Provenance: each value below was estimated by a machine-learned model emulating the named method, and none was calculated or measured. Some random noise has been added.

What does ML-estimated HSE06 give for the defect-defect binding energy of a defect pair in SiGe with a single Re atom replacing Si next to Br on the Ge sublattice (remark: all defects neutral)? 1.6 eV.
ML-estimated r2SCAN predicts the separation energy per unit area (after relaxation, impurity kept on the side that minimizes the energy) for NiAl(110) in contact with fluorite-type CoSi2(111) across an interface containing 13.3 O atoms per square nanometre (remark: not checked against measurements) to be 0.7 J/m².
Within the ML-estimated HSE06 approximation, the binding energy (cost of moving the two defects far apart, all species neutral) for an extra F atom between lattice sites and an extra Cr atom between lattice sites side by side in Ge (Fd-3m) takes the value 0.65 eV.
The minimum segregation energy (interface minus semiconductor interior, at the most favourable site) that ML-estimated r2SCAN assigns to substitutional Zn on the Ge site where Nb3Ge (A15) meets Ge(110) (remark: an idealized interface) is -1.01 eV.
In the case of Pd(001) deposited over F at 0.90 monolayer coverage on rock salt-type MgO(110) (remark: this method failed a lab check: a work of adhesion's change between two substrates), the interfacial work of separation from ML-estimated r2SCAN+rVV10 is 2.4 J/m2.
What does ML-estimated r2SCAN give for the segregation energy (final minus initial energy as the dopant leaves the semiconductor interior for the best interface site) of the ScCu2Ga/Ge(001) heterointerface hosting an interstitial O atom (remark: an idealized interface)? about -2.94 eV.
Method: ML-estimated r2SCAN+rVV10; property: relaxed interfacial work of separation; structure: MnP-type NiSi(111) covered first with 13.2 atoms of Cr per square nanometre and then with Sb(0001) (remark: this method has passed no lab check, and failed one on pairs that react); value: about 2.5 J/m².
ML-estimated r2SCAN predicts the interface segregation energy for the Sc_i defect at the Ge(111) face beneath a layer of GdSi2 (ThSi2 type) (remark: an idealized interface) to be about -2.30 eV.
